Estimates from a network trained on simulations for possibly hypothetical materials.

Calculations on Al₆CdCu₂Au₁₁ [R3m] with ML-r²SCAN yield a θD of 186 K.